{"compound": "iridium thallium arsenide (Ir₂TlAs₂)", "space_group": "I4/mmm, #139", "method": "ML-DFT-r2SCAN", "plasma frequency ωp [eV]": 4.14}
{"compound": "Sc₃Co₇Al₂ intermetallic", "space_group": "R-3m, #166", "method": "ML-DFT-r2SCAN", "plasma frequency ωp [eV]": 2.44}
{"compound": "Bi₄La₈SbTe₃", "space_group": "R-3m, #166", "method": "ML-r2SCAN+rVV10", "plasma frequency ωp [eV]": 3.50}
{"compound": "CoFeRhSn₂V", "space_group": "Amm2, #38", "method": "ML-DFT-r2SCAN", "plasma frequency ωp [eV]": 2.16}
{"compound": "TiVNi intermetallic", "space_group": "Imma, #74", "method": "ML-DFT-r2SCAN", "plasma frequency ωp [eV]": 3.20}
{"compound": "Cu₂PoS", "space_group": "R3m, #160", "method": "ML-r2SCAN+rVV10, from the Fermi surface", "average plasma frequency ωp [eV]": 4.68}
{"compound": "Sc₂CuAg₃ intermetallic", "space_group": "P4mm, #99", "method": "ML-DFT-r2SCAN", "plasma frequency ωp [eV]": 3.93}
{"compound": "scandium monosilicide (ScSi)", "space_group": "Pm-3m, #221", "method": "ML-DFT-r2SCAN", "Drude plasma frequency calculated with r2SCAN [eV]": 5.80}
{"compound": "Mn₃Cu₃Sn₄Au₈ intermetallic", "space_group": "P-4, #81", "method": "ML-DFT-r2SCAN", "plasma frequency ωp [eV]": 4.51}
{"compound": "NiPtIn₄ intermetallic", "space_group": "P6₃22, #182", "method": "ML-DFT-r2SCAN", "plasma frequency ωp [eV]": 5.71}
{"compound": "CsPtGa2", "space_group": "I4mm", "method": "ML-DFT-r2SCAN", "plasma frequency ωp [eV]": 3.95}
{"compound": "IrGa4N4", "space_group": "P1", "method": "ML-DFT-r2SCAN", "plasma frequency ωp [eV]": 2.08}
{"compound": "Y₂Mg₃CuNi₃ intermetallic", "space_group": "Cmce, #64", "method": "ML-DFT-r2SCAN", "plasma frequency ωp [eV]": 3.71}
{"compound": "YGaBC", "space_group": "P4/nmm", "method": "ML-DFT-r2SCAN", "plasma frequency ωp [eV]": 5.12}
{"compound": "sodium iron germanide (Na₂FeGe₂)", "space_group": "P2/m, #10", "method": "an ML model of a sum over the Fermi surface (r2SCAN on LDA's structure, without spin-orbit coupling)", "average plasma frequency ωp [eV]": 2.07}
{"compound": "chromium platinum phosphide (Cr₂Pt₈P)", "space_group": "P4/mmm, #123", "method": "ML-DFT-r2SCAN", "plasma frequency ωp [eV]": 4.02}
{"compound": "Ti2VIr3", "space_group": "Pmmm", "method": "ML-DFT-r2SCAN", "plasma frequency ωp [eV]": 3.93}
{"compound": "Sc5Ni4Bi", "space_group": "P4/mmm", "method": "ML-DFT-r2SCAN", "plasma frequency ωp [eV]": 4.72}
{"compound": "Zr₃Pd₂Zn₇ intermetallic", "space_group": "R-3m, #166", "method": "ML-DFT-r2SCAN", "plasma frequency ωp [eV]": 3.67}
{"compound": "GaRh₅Zn₆ intermetallic", "space_group": "Immm, #71", "method": "ML-DFT-r2SCAN", "plasma frequency ωp [eV]": 4.54}
{"compound": "Ti₂PtFe intermetallic", "space_group": "P4/mmm, #123", "method": "ML-DFT-r2SCAN", "plasma frequency ωp [eV]": 4.90}
{"compound": "Ca₂CoNb intermetallic", "space_group": "Fmmm, #69", "method": "ML-DFT-r2SCAN", "plasma frequency ωp [eV]": 2.41}
{"compound": "Ir₁₇Pt₂Re₃RhRu₇", "space_group": "P4/mmm, #123", "method": "ML-DFT-r2SCAN", "Drude plasma frequency calculated with r2SCAN [eV]": 6.39}
{"compound": "strontium silver phosphide (Sr₆Ag₂P)", "space_group": "Fmmm, #69", "method": "ML-DFT-r2SCAN", "plasma frequency ωp [eV]": 2.40}
{"compound": "titanium yttrium germanide (Ti₂YGe₂)", "space_group": "P4/mbm, #127", "method": "ML-DFT-r2SCAN", "plasma frequency ωp [eV]": 2.04}
{"compound": "Pd2Cu3Ge3", "space_group": "P-62m", "method": "ML-DFT-r2SCAN", "plasma frequency ωp [eV]": 5.22}
{"compound": "NbCo₂Cu intermetallic", "space_group": "P4/mmm, #123", "method": "ML-DFT-r2SCAN", "plasma frequency ωp [eV]": 2.72}
{"compound": "GaGe₃Yb₅", "space_group": "P6₃/mcm, #193", "method": "ML-DFT-r2SCAN", "plasma frequency ωp [eV]": 1.74}
{"compound": "Sr₅LaHf₂ intermetallic", "space_group": "P2₁, #4", "method": "ML-DFT-r2SCAN", "plasma frequency ωp [eV]": 1.29}
{"compound": "scandium aluminum gallium nitride (Sc₆Al₂Ga₂N₃)", "space_group": "Pmc2₁, #26", "method": "ML-r2SCAN, from the Fermi surface", "average plasma frequency ωp [eV]": 2.81}
{"compound": "HfAu₄ intermetallic", "space_group": "I4/m, #87", "method": "ML-DFT-r2SCAN", "plasma frequency ωp [eV]": 3.80}
{"compound": "Co4CrMn5", "space_group": "P4/mmm", "method": "ML-DFT-r2SCAN", "plasma frequency ωp [eV]": 3.38}